# Predictions of a model fitted to DFT (not calculations)

Na2Er6Hg4Pt27N9 (P2/m, #10), (112) surface by ML-r2SCAN → surface energy 1.3 J m⁻²
CrO2Cl2 (P21) by ML-r2SCAN, quasi-harmonic to first order → α_V/3 at 300 K (r2SCAN) 30 ×10⁻⁶ K⁻¹